# Values estimated by a neural network (not calculations)

When Ti11Nb12Sb4N17 [Immm] is calculated with ML-r2SCAN, the reflectance (dip in reflectance) is 48.1 %.

When CaHf2ZrN4 [P2/m] is calculated with ML-r2SCAN, the reflectance (dip in reflectance) is 4.3 %.

We ran ML-r²SCAN+rVV10 on potassium ytterbium selenide (KYbSe2) [P6_3/mmc] and found that its reflectance (dip in reflectance) is 8.7 %.

We ran ML-r2SCAN on CuIrO4 [I4_1md] and found that its reflectance (dip in reflectance) is 26.7 %.